Estimated by a model fitted to DFT

ceria (CeO2) (Fm-3m), W on Ce's site next to a vacancy of O
functional: surrogate HSE06
pair binding energy (W_Ce(+1) + v_O(+1) → W_Ce–v_O(+2)): 0.48 eV